Estimates, from a fitted model

For each compound: ML-estimated band gap [electron volts]; ML-estimated static dielectric constant; ML-estimated thermal conductivity [W/(m K)]; ML-estimated highest phonon frequency ω_max [cm⁻¹]; ML-estimated mean atomic volume [Å³ per atom]
FePS$_{4}$: 1.70, 8.8, 3.61, 601, 20.8
NaFe(SO$_{3}$)$_{2}$: 3.30, 7.3, 2.19, 1161, 12.80
La$_{2}$Ga$_{0.3102}$Al$_{0.0198}$SbS$_{5}$: 1.88, 22.6, 0.93, 381, 24.2
Gd2TeSe2: 1.62, 17.3, 1.50, 194, 29.2
BaPr$_{3}$Cr$_{3}$Ge$_{4}$O$_{18}$: 2.81, 13.6, 2.57, 834, 12.55
SnPt2S5.95O0.05: 1.33, 14.6, 13.0, 372, 19.75
SrCdGeO$_{4}$: 3.87, 10.0, 2.41, 795, 14.75
Si$_{0.084}$P$_{0.3564}$As$_{0.5346}$Sn$_{0.025}$: 1.16, 18.2, 2.55, 528, 22.4